{"compound": "Sr4Sn3O10", "space_group": "I4/mmm", "method": "ML-DFT (r2SCAN)", "electronic permittivity": 3.75}
{"compound": "lead pyrotantalate", "space_group": "Cmc21", "system": "temperature: 300", "method": "ML-DFT (r2SCAN)", "mean lattice thermal conductivity with one isotope of each element at 300 K by the Boltzmann equation in r2SCAN [W/(m K)]": 1.67}
{"compound": "AgCrHfS4", "space_group": "Cm", "system": "at T = 300 K", "method": "ML-DFT (r2SCAN)", "isotopically pure lattice thermal conductivity [W/(m K)]": 1.37}
{"compound": "Ba7Sr2", "space_group": "P-31m", "method": "ML-r²SCAN, quasi-harmonic to first order", "mean linear thermal expansion at 300 K by r2SCAN [10⁻⁶/K]": 19.7}
{"compound": "As(0001)/Rh2O3(001) stack", "method": "ML-r²SCAN+rVV10 with HSE06 band edges", "remark": "this method failed a lab check", "electron barrier [eV]": 0.93}
{"compound": "Pr6N3Se4Cl", "space_group": "Pnma", "method": "ML-DFT (r2SCAN)", "remark": "4f levels left out", "estimated band gap [eV]": 1.51}
{"compound": "InBiO3", "space_group": "Pnma", "system": "(201)-oriented surface", "method": "ML-r²SCAN+U+rVV10", "ionization energy [eV]": 5.74}
{"compound": "Cs2NaScF6", "space_group": "Fm-3m", "system": "S_{F}", "method": "ML-r²SCAN with HSE06 band edges", "remark": "further charges may be stable", "transition level above valence band (+1/0) [eV]": 3.36}